Estimated by a model fitted to DFT

| Crystal | Symmetry | Case | Functional | Remark | Result |
|---|---|---|---|---|---|
| Al1 N1 | - | migration of the Ba_Al–V_Al pair, -4 charge state | ML-hybrid DFT (HSE06) | - | migration barrier 3.1 eV |
| zircon-type HfSiO₄ | - | As_O-Al_Si | surrogate hybrid DFT (HSE06) | shallow levels aren't counted | E(+1/0) - E_VBM 2.52 eV |
| tetragonal Ge1 O2 | P4₂/mnm | migration of the Be_Ge–V_Ge pair, rutile, -6 charge state | surrogate DFT (r2SCAN) | - | migration barrier 2.21 eV |
| zinc-blende InP | F-43m | Mo on In's site next to a vacancy of In | ML-predicted hybrid DFT (HSE06) | - | complex binding energy (isolated defects minus complex) for (Mo_In–V_In)⁻² from Mo_In⁺¹ + V_In⁻³ 1.07 eV |
| hexagonal Be1 O1 | P6₃mc | diffusion of interstitial Br, wurtzite, +1 charge state | ML-predicted DFT (r2SCAN) | - | migration barrier 1.57 eV |
| quartz (SiO₂) | P3₂21 | Zr_Si-As_O | ML-hybrid DFT (HSE06) | - | complex binding energy (isolated defects minus complex) for E_F = E_v + E_g/2 0.44 eV |
| ferroelectric orthorhombic HfO₂ | - | V_Hf-Na_Hf | surrogate hybrid DFT (HSE06) | shallow levels aren't counted | E(−3/−5) - E_VBM 2.27 eV |
| Se1 Zn1 | - | diffusion of interstitial Al, -1 charge state | estimated DFT (r2SCAN) | - | migration barrier 0.97 eV |
| Te1 Zn1 | - | diffusion of interstitial Hf, +2 charge state | ML-predicted hybrid DFT (HSE06) | - | migration barrier 1.58 eV |
| h-BN | P63/mmc | Ga on B's site next to W on B's site | ML-predicted hybrid DFT (HSE06) | - | complex binding energy (isolated defects minus complex) for (Ga_B–W_B)⁺² from Ga_B⁰ + W_B⁺² 0.38 eV |
| LaAlO3 | R-3c | Co migration by the interstitial mechanism, rhombohedral, charge +2 | ML-estimated DFT (r2SCAN) | - | migration barrier 2.25 eV |
| 4H-SiC | - | Liᵢ-V_Si | ML-predicted hybrid DFT (HSE06) | - | complex binding energy (isolated defects minus complex) for neutral defects 4.27 eV |
| Ge | - | Oᵢ-Liᵢ | ML-hybrid DFT (HSE06) | - | complex binding energy (isolated defects minus complex) for (Liᵢ–Oᵢ)⁺¹ from Liᵢ⁺¹ + Oᵢ⁰ 0.38 eV |
| fluorite CaF₂ | - | N_F-B_Ca | estimated hybrid DFT (HSE06) | - | complex binding energy (isolated defects minus complex) for (B_Ca–N_F)⁺³ from B_Ca⁺¹ + N_F⁺² 1.53 eV |
| hexagonal La₂O₃ | P3̄m1 | Nb_La-Ge_La | surrogate hybrid DFT (HSE06) | - | complex binding energy (isolated defects minus complex) for (Ge_La–Nb_La)⁰ from Ge_La⁻¹ + Nb_La⁺¹ 0.57 eV |
| beta-Si3N4 | P63/m | Al on Si's site next to Fe on Si's site | surrogate hybrid DFT (HSE06) | - | complex binding energy (isolated defects minus complex) for (Al_Si–Fe_Si)⁻¹ from Al_Si⁻¹ + Fe_Si⁰ 0.18 eV |
| tetragonal SnO | - | Mg_Sn-Ga_Sn | estimated hybrid DFT (HSE06) | - | complex binding energy (isolated defects minus complex) for p-type limit, E_F = E_v 0.08 eV |
| Si | - | Niᵢ-S_Si | estimated hybrid DFT (HSE06) | - | complex binding energy (isolated defects minus complex) for (S_Si–Niᵢ)⁺¹ from S_Si⁺¹ + Niᵢ⁰ 0.2 eV |
| β-Ga₂O₃ | - | Fᵢ-Y_Ga | estimated hybrid DFT (HSE06) | - | complex binding energy (isolated defects minus complex) for Fermi level at the host's own trapped hole's level 0.5 eV |
| cubic Y2O3 | Ia-3 | F on O's site next to Mo on Y's site | ML-predicted hybrid DFT (HSE06) | shallow levels aren't counted | E(0/−1) - E_VBM 4.96 eV |
| monoclinic ZrO₂ | - | vanadium at an interstitial site paired with a substitutional Ti impurity at the Zr site | ML-hybrid DFT (HSE06) | - | complex binding energy (isolated defects minus complex) for n-type limit, E_F = E_c 0.27 eV |
| Ga1 N1 | - | S_N-K_Ga | ML-estimated hybrid DFT (HSE06) | - | complex binding energy (isolated defects minus complex) for n-type limit, E_F = E_c 1.09 eV |
| monoclinic ordered Hf₀.₅Zr₀.₅O₂ | Pc | Nᵢ-Hf_O, compositionally ordered alloy | ML-predicted hybrid DFT (HSE06) | - | complex binding energy (isolated defects minus complex) for n-type limit, E_F = E_c 0.71 eV |
| O1 Zn1 | - | diffusion of interstitial Co, +1 charge state | estimated DFT (r2SCAN) | - | migration barrier 0.77 eV |
| ceria (CeO₂) | - | Ti_Ce-Al_Ce | ML-hybrid DFT (HSE06) | shallow levels aren't counted | E(+1/0) - E_VBM 0.98 eV |
| zinc-blende Si₀.₅Ge₀.₅ | - | substitutional vanadium impurity at the Ge site paired with a substitutional Sc impurity at the Ge site, compositionally ordered alloy | ML-predicted hybrid DFT (HSE06) | shallow levels aren't counted | E(0/−2) - E_VBM 0.84 eV |
| 2H-WS2 | P63/mmc | Nb on W's site next to Se on S's site | ML-hybrid DFT (HSE06) | - | complex binding energy (isolated defects minus complex) for neutral defects -0.06 eV |
| C-type Sc₂O₃ | - | Re_Sc-N_O | ML-hybrid DFT (HSE06) | - | complex binding energy (isolated defects minus complex) for E_F = E_v + E_g/2 1.59 eV |
| orthorhombic N2 O1 Si2 | Cmc2₁ | migration of the Te_N–V_N pair, orthorhombic, +2 charge state | ML-predicted DFT (r2SCAN) | - | migration barrier 4.48 eV |
| tetragonal O2 Ti1 | P4₂/mnm | diffusion of interstitial Ni, rutile, +1 charge state | estimated hybrid DFT (HSE06) | - | migration barrier 0.46 eV |
| monoclinic Ga1 In1 O4 Zn1 | P2/m | Li_In-Cd_Zn, compositionally ordered alloy | ML-hybrid DFT (HSE06) | shallow levels aren't counted | E(−1/−2) - E_VBM 1.16 eV |
| zinc-blende BAs | - | Ta_B-F_As | ML-hybrid DFT (HSE06) | - | complex binding energy (isolated defects minus complex) for (F_As–Ta_B)⁺¹ from F_As⁰ + Ta_B⁺¹ 2.16 eV |